Crystal; Symmetry; System; Functional; Specific surface energy [J/m²]
Cu2ZnIn2S5; Cm; (010) surface; ML-r²SCAN+rVV10; 0.7
FeCuSrO3(001) surface; P4/nmm, #129; -; ML-r²SCAN+U+rVV10; 1.0
MnTi3C4(101) surface; Cmmm, #65; -; ML-DFT (r2SCAN); 1.6
MnCoGe2; Pmn21; (110) surface; ML-DFT (r2SCAN); 1.2
ReTa4N4(110) surface; I4/m, #87; -; ML-DFT (r2SCAN); 2.1
PF3(01-11) surface; P-3m1, #164; -; ML-r²SCAN+rVV10; 0.1
WTiMg2N4(100) surface; I-4m2, #119; -; ML-DFT (r2SCAN); 1.3
GaV2Na(010) surface; Cmcm, #63; -; ML-r²SCAN+rVV10; 0.3
Pd4MoV3(10-12) surface; P63/mmc, #194; -; ML-DFT (r2SCAN); 2.1
VTi2GaO8(131) surface; Cmce, #64; -; ML-r²SCAN+rVV10; 1.0
BaAl2HfO6; C2; (10-2) surface; ML-DFT (r2SCAN); 1.1
Si3Se5S(100) surface; P42/m, #84; -; ML-r²SCAN+rVV10; 0.1
YTeF(041) surface; Cmcm, #63; -; ML-DFT (r2SCAN); 0.4
FeSr3N3(010) surface; P21/c, #14; -; ML-DFT (r2SCAN); 0.8
Pd3Nb3Si(110) surface; Fd-3m, #227; -; ML-DFT (r2SCAN); 2.1
Tb2NiZrO6; P21/c; (111) surface; ML-r²SCAN+U; 1.4